RuO2 (110)–WSe2 monolayer interface; ML-r2SCAN+rVV10; W_ad (unrelaxed): 0.42 J/m2
Pb (111)–α-In2Se3 monolayer (tetrahedral In down) interface; ML-r2SCAN+rVV10; W_ad (unrelaxed): 0.33 J/m2
monolayer HfS2 on Re(0001); ML-r2SCAN+rVV10; W_ad (unrelaxed): 1.43 J/m2
ZrSiS–GeS monolayer interface; ML-r2SCAN+rVV10; W_ad (unrelaxed): 0.32 J/m2
Tl (10-10)–phosphorene monolayer interface; ML-r2SCAN+rVV10; W_ad (unrelaxed): 0.48 J/m2
monolayer HfS2 on Au(110); ML-r2SCAN+rVV10; W_ad (unrelaxed): 0.72 J/m2
Mg (10-10)–SnS monolayer interface; ML-r2SCAN+rVV10; W_ad (unrelaxed): 0.66 J/m2
AuIn2 (111)–ZrNCl monolayer interface; ML-r2SCAN+rVV10; W_ad (unrelaxed): 0.29 J/m2
NiTe2–BiOCl monolayer interface; ML-r2SCAN+rVV10; W_ad (unrelaxed): 0.23 J/m2
Rh (110)–Sb2Te3 monolayer interface; ML-r2SCAN+rVV10; W_ad (unrelaxed): 3.36 J/m2
Re (10-10)–GaTe monolayer interface; ML-r2SCAN+rVV10; W_ad (unrelaxed): 1.98 J/m2
monolayer PtSe2 on NiSi2(111); ML-r2SCAN+rVV10; W_ad (unrelaxed): 0.72 J/m2
monolayer WS2 on Y(0001); ML-r2SCAN+rVV10; W_ad (unrelaxed): 1.77 J/m2
Fe (100)–Bi2Te3 monolayer interface; ML-r2SCAN+rVV10; W_ad (unrelaxed): 2.60 J/m2
monolayer h-BN on Sc(10-10); ML-r2SCAN+rVV10; W_ad (unrelaxed): 1.22 J/m2
NbC (100)–PdS2 monolayer interface; ML-r2SCAN+rVV10; W_ad (unrelaxed): 0.99 J/m2
monolayer MoSe2 on Ir(110); ML-r2SCAN+rVV10; W_ad (unrelaxed): 1.62 J/m2
monolayer MoSSe (S side down) on Ga(010); ML-r2SCAN+rVV10; W_ad (unrelaxed): 0.52 J/m2
PdBi2–MoS2 monolayer interface; ML-r2SCAN+rVV10; W_ad (unrelaxed): 0.37 J/m2
monolayer GeS on TaN(110); ML-r2SCAN+rVV10; W_ad (unrelaxed): 3.99 J/m2
Ru (10-11)–SnSe2 monolayer interface; ML-r2SCAN+rVV10; W_ad (unrelaxed): 6.02 J/m2
monolayer BiOBr on CoSi2(111); ML-r2SCAN+rVV10; W_ad (unrelaxed): 0.28 J/m2
Nb2CS2–h-BN monolayer interface; ML-r2SCAN+rVV10; W_ad (unrelaxed): 0.30 J/m2
monolayer SnO on Rh(100); ML-r2SCAN+rVV10; W_ad (unrelaxed): 2.68 J/m2